Estimated by a model fitted to DFT

Si on the O site next to an O vacancy in monoclinic HfO<sub>2</sub> in P2<sub>1</sub>/c, no. 14 was studied in surrogate HSE06 hybrid DFT, where its binding energy (positive if they attract) (Fermi level at mid-gap) equals 1.59 eV.
An interstitial Cu atom next to an interstitial Na atom in Si was studied in surrogate HSE06 hybrid DFT, where its binding energy (positive if they attract) (between neutral defects) equals 0.37 eV.
Within estimated HSE06 hybrid DFT, C on O's site next to Nb on Si's site in alpha-quartz SiO2 in P3221 (remark: shallow levels aren't counted) is found to have a transition level below conduction band (+2/+1) of 6.32 eV.
Within estimated HSE06 hybrid DFT, Mn on the Ga site next to an interstitial O atom in Ga1 N1 is found to have a binding energy (positive if they attract) (Mn_Ga(+2) + O_i(0) → Mn_Ga–O_i(+2)) of 0.67 eV.